Estimates, from a fitted model

For each compound: ML-estimated lattice constant a [Å]; ML-estimated volume per atom [Å³/atom]; ML-estimated formation enthalpy per atom [eV/at.]; ML-estimated Debye temperature [K]
PrAl4FeGe2 (R-3m, No. 166) is 4.12 18.52 -0.47 394
K0.76Cs0.19Ni2Se2 (I4/mmm) is 4.22 21.2 -0.63 189
Co3Sn2TeS (R-3m, No. 166) is 5.44 16.98 -0.28 293
Ca3Bi7Ru (P63/mmc, No. 194) is 9.5 28.8 -0.47 141
Ta0.56Mo0.44Se2 (R3m, No. 160) is 3.38 21.1 -0.83 217
ZnPd0.2Ru0.8F6 (R-3, No. 148) is 5.29 12.77 -2.13 298
Hf2Ti (F-43m, No. 216) is 4.59 21.0 -0.03 238
CoWN2 (P63/mmc, No. 194) is 2.76 9.70 -0.29 484
RbB(SnN)4 (I41/a, No. 88) is 9.0 19.30 -0.24 249
Na2LiAl0.99B0.01H6 (Fm-3m) is 7.4 10.07 -0.27 575
Sb2CdO4 (P42/mbc, No. 135) is 9.2 16.45 -1.44 222
V0.9Mo0.1 (Im-3m) is 6.5 13.98 -0.05 388
TiCoSb0.95Sn0.05 (F-43m, No. 216) is 5.93 16.97 -0.64 411
La0.7Pr0.3Pt1.25As2 (I4/mmm, No. 139) is 6.14 20.4 -1.05 241
SmMn2P0.9Ge1.1 (I4/mmm, No. 139) is 4.76 17.06 -0.77 371
KPrTiO4 (P-421m, No. 113) is 4.16 14.24 -3.26 440